Eu4OI6 [P63mc, hexagonal], Vac(I) migration, ion charge: -1, path: the easiest
functional: ML-r2SCAN+rVV10 on a learned potential's paths
migration energy: 0.57 eV